Si3Te5PbO17 (C2/c)
functional: ML-r²SCAN
electronic dielectric constant: 3.85

glassy ZrO2–La2O3–SiO2–HfO2 (49.7 mol% ZrO2, 15.6 mol% La2O3, 18.5 mol% SiO2, 16.2 mol% HfO2)
functional: ML-r2SCAN+rVV10
remark: a learned potential made the glass
gravimetric density: 5.81 g/cm^3

Li2MnSiSe4 (Pmn21)
functional: ML-r²SCAN
static relative permittivity: 7.3

lanthanum palladium arsenide (LaPdAs3) (Cmcm), neutral arsenic vacancy (V_As), As-rich
functional: ML-r²SCAN
energy of formation: 0.79 eV

Th3AsN3 (10-11) surface (R3m)
functional: ML-r2SCAN+D4
surface formation energy: 1.27 J/m2

Sr3Fe2Si3O12 (Ia-3d)
functional: ML-r²SCAN
average electron effective mass: 17.5 mₑ

magnesium titanium tantalum nitride (Mg2TiTaN4) (Immm)
functional: ML-PBEsol
incompressibility: 236 GPa

KUGeO5 (C2/c)
functional: ML-r²SCAN
average linear thermal expansion coefficient at 300 K: 6.9 ppm/°C

Sc5Se8 (C2/m)
functional: ML-r²SCAN
bulk resistivity at room temperature: 68 uOhm cm

barium silver oxide (Ba2Ag4O3) (Cmmm)
functional: ML-r²SCAN
ΔHf: -1.22 eV atom⁻¹

InP3 on 6H-SiC(000-1)
functional: ML-r²SCAN
interfacial energy per unit area (γ_int): 1.64 J/m2

In0.6875Al0.3125P/In0.3125Ga0.6875As0.8125P0.1875, coherently strained to (001)-oriented GaAs
functional: ML-HSE06 + spin-orbit coupling
remark: this method failed a lab check
valence-band offset (In0.6875Al0.3125P minus In0.3125Ga0.6875As0.8125P0.1875): -0.58 eV

Hf2IrAl3 intermetallic (P63/mmc)
functional: ML-r²SCAN
modulus of rigidity (G): 103 GPa

glassy Al0.5Zr0.28Y0.13B0.09O0.8N0.56
functional: ML-r2SCAN+rVV10
remark: a learned potential made the glass
E_form: -2.53 eV atom⁻¹

LaGdIn2Cu2 intermetallic (P3m1)
functional: ML-r²SCAN
ωp: 2.73 eV

ErPt2Al3 intermetallic (P6/mmm)
functional: ML-r²SCAN
modulus of rigidity (G): 79 GPa